(310) NaBa$_4$B$_3$N$_6$ surface (#229); ML-DFT (r2SCAN); surface energy: 0.87 J/m2
PuThI$_6$ (#162); ML-r2SCAN+U+rVV10; hole mass: 8.0 m_e